# Approximate values from a learned model for possibly hypothetical materials (not calculations)

compound, functional, remark, static dielectric constant
amorphous Pb72W28 oxide, ML-DFT (r2SCAN), a learned potential made the glass, 20.4
amorphous In0.39Hf0.28Y0.19Si0.14O1.71, ML-DFT (r2SCAN), a learned potential made the glass, 15.7
amorphous B0.46K0.3Si0.14Al0.1O1.27, ML-DFT (r2SCAN), a learned potential made the glass, 5.51
amorphous Al0.51Hf0.27Ti0.22O1.75, ML-DFT (r2SCAN), a learned potential made the glass, 15.1
amorphous B0.81Mg0.13Si0.06Ox, ML-DFT (r2SCAN), a learned potential made the glass, 4.28
amorphous W62Ta28Sr10 oxide, ML-DFT (r2SCAN), a learned potential made the glass, 12.2
amorphous Ta78Ge13Nb9 oxide, ML-DFT (r2SCAN), a learned potential made the glass, 17.3
amorphous Ta0.94Ti0.06Ox, ML-DFT (r2SCAN), a learned potential made the glass, 19.8
amorphous Ge17Sb16Se60Te7, ML-DFT (r2SCAN), a learned potential made the glass, 14.1
amorphous Se0.38Ge0.32As0.18Ga0.12, ML-DFT (r2SCAN), a learned potential made the glass, 17.8
amorphous Si0.65Ni0.19C0.16 (mass density 2.502 g cm⁻³), ML-DFT (r2SCAN), a learned potential made the glass, 18.1
amorphous In0.58Pb0.23Ga0.19O1.39, ML-DFT (r2SCAN), a learned potential made the glass, 17.0